# Surrogate-model predictions for possibly hypothetical materials (not calculations)

According to ML-DFT (r2SCAN), LuRu on amorphous SiO2 (remark: a learned potential made the glass; this method failed a lab check) has a Φm,eff of 3.43 eV. At the ML-DFT (r2SCAN) level, the crystalline TaWN2–amorphous hafnium oxide interface (remark: a learned potential made the glass; this method failed a lab check) shows a Φm,eff of 4.60 eV. At the ML-DFT (r2SCAN) level, the Tc3Co–amorphous silica interface (remark: a learned potential made the glass; this method failed a lab check) shows a Φm,eff of 4.24 eV. According to ML-DFT (r2SCAN), the Hf3Nb–amorphous alumina interface, with 4.5 O/nm² at the interface (remark: a learned potential made the glass; this method failed a lab check) has a Φm,eff of 3.66 eV. At the ML-DFT (r2SCAN) level, the Nb3Rh–amorphous hafnium oxide interface (remark: a learned potential made the glass; this method failed a lab check) shows a Φm,eff of 3.80 eV. At the ML-DFT (r2SCAN) level, the Co3Cu–amorphous alumina interface (remark: a learned potential made the glass; this method failed a lab check) shows a Φm,eff of 4.29 eV. According to ML-DFT (r2SCAN), the Mg3La–amorphous zirconia interface (remark: a learned potential made the glass; this method failed a lab check) has a Φm,eff of 3.54 eV. At the ML-DFT (r2SCAN) level, largely disordered AlPt on amorphous Al2O3 with 2 O/nm² between them (remark: a learned potential made the glass; this method failed a lab check) shows a Φm,eff of 4.37 eV. At the ML-DFT (r2SCAN) level, crystalline ZrC on amorphous HfSiO4 with 2 O/nm² between them (remark: a learned potential made the glass; this method failed a lab check) shows a Φm,eff of 3.84 eV. At the ML-DFT (r2SCAN) level, the Zr3Mn–amorphous silica interface (remark: a learned potential made the glass; this method failed a lab check) shows a Φm,eff of 3.61 eV. According to ML-DFT (r2SCAN), the crystalline AlHf–amorphous zirconia interface (remark: a learned potential made the glass; this method failed a lab check) has a Φm,eff of 3.65 eV. According to ML-DFT (r2SCAN), Ta3Ir on amorphous SiO2 (remark: a learned potential made the glass; this method failed a lab check) has a Φm,eff of 4.06 eV. According to ML-DFT (r2SCAN), Ag3Ir on amorphous ZrO2 (remark: a learned potential made the glass; this method failed a lab check) has a Φm,eff of 4.15 eV. According to ML-DFT (r2SCAN), Mg3Bi on amorphous Al2O3 (remark: a learned potential made the glass; this method failed a lab check) has a Φm,eff of 3.34 eV. At the ML-DFT (r2SCAN) level, the Au3Zn–amorphous alumina interface, with 7 O/nm² at the interface (remark: a learned potential made the glass; this method failed a lab check) shows a Φm,eff of 6.03 eV. According to ML-DFT (r2SCAN), the crystalline scandium nitride–amorphous alumina interface, with 4.5 O/nm² at the interface (remark: a learned potential made the glass; this method failed a lab check) has a Φm,eff of 4.63 eV. According to ML-DFT (r2SCAN), the Sb3W–amorphous hafnium oxide interface (remark: a learned potential made the glass; this method failed a lab check) has a Φm,eff of 4.66 eV. At the ML-DFT (r2SCAN) level, the MoSn–amorphous hafnium silicate interface (remark: a learned potential made the glass; this method failed a lab check) shows a Φm,eff of 4.54 eV. At the ML-DFT (r2SCAN) level, the largely disordered TlZn–amorphous zirconia interface (remark: a learned potential made the glass; this method failed a lab check) shows a Φm,eff of 3.86 eV. According to ML-DFT (r2SCAN), the Hf3Ca–amorphous alumina interface (remark: a learned potential made the glass; this method failed a lab check) has a Φm,eff of 3.28 eV. According to ML-DFT (r2SCAN), largely disordered RePd on amorphous Al2O3 (remark: a learned potential made the glass; this method failed a lab check) has a Φm,eff of 4.74 eV. According to ML-DFT (r2SCAN), the Cd3Ir–amorphous alumina interface (remark: a learned potential made the glass; this method failed a lab check) has a Φm,eff of 3.85 eV. At the ML-DFT (r2SCAN) level, the crystalline Zr3Sc–amorphous alumina interface (remark: a learned potential made the glass; this method failed a lab check) shows a Φm,eff of 3.54 eV. At the ML-DFT (r2SCAN) level, the GaRu–amorphous alumina interface (remark: a learned potential made the glass; this method failed a lab check) shows a Φm,eff of 4.03 eV. At the ML-DFT (r2SCAN) level, the Co3Ti–amorphous zirconia interface (remark: a learned potential made the glass; this method failed a lab check) shows a Φm,eff of 4.15 eV. According to ML-DFT (r2SCAN), Zn3La on amorphous HfO2 with 2 O/nm² between them (remark: a learned potential made the glass; this method failed a lab check) has a Φm,eff of 3.53 eV. At the ML-DFT (r2SCAN) level, the Ti3Mn–amorphous hafnium oxide interface, with 2 O/nm² at the interface (remark: a learned potential made the glass; this method failed a lab check) shows a Φm,eff of 3.58 eV. At the ML-DFT (r2SCAN) level, the crystalline Zr3WC4–amorphous hafnium oxide interface (remark: a learned potential made the glass; this method failed a lab check) shows a Φm,eff of 4.03 eV. According to ML-DFT (r2SCAN), the crystalline beryllium–amorphous zirconia interface, with 7 O/nm² at the interface (remark: a learned potential made the glass; this method failed a lab check) has a Φm,eff of 3.62 eV. According to ML-DFT (r2SCAN), the La3Rh–amorphous silica interface (remark: a learned potential made the glass; this method failed a lab check) has a Φm,eff of 3.05 eV. At the ML-DFT (r2SCAN) level, the largely disordered Cu3Ba–amorphous zirconia interface (remark: a learned potential made the glass; this method failed a lab check) shows a Φm,eff of 3.54 eV. According to ML-DFT (r2SCAN), the crystalline MoTaN2–amorphous alumina interface (remark: a learned potential made the glass; this method failed a lab check) has a Φm,eff of 4.86 eV.